ML-RPBE gives the (11-20) surface of ScInSe3 in R3m an energy of hydrogen adsorption with the revised Perdew–Burke–Ernzerhof (RPBE) functional of 0.55 eV.